Cs1.9Rb0.1TeI6 (ML-estimated band gap energy: 1.5 eV)